Estimates, from a fitted model

Each compound, then its ML-estimated energy gap [eV]
GeS<sub>4</sub>SrZn is 3.44
Ga<sub>2</sub>Fe is 0.34
Ba<sub>0.98</sub>Sr<sub>0.02</sub>Cu<sub>2</sub>GeS<sub>4</sub> is 2.54
Cs3ErCl6 is 6.82
Ba<sub>0.95</sub>Sr<sub>0.05</sub>WS<sub>4</sub> (I4<sub>1</sub>/a, No. 88) is 2.36
KBeAsO<sub>4</sub> is 5.75
CsZn2Se3 is 2.62
Ge<sub>2</sub>Te<sub>2</sub>As<sub>2</sub>S<sub>3</sub> is 1.31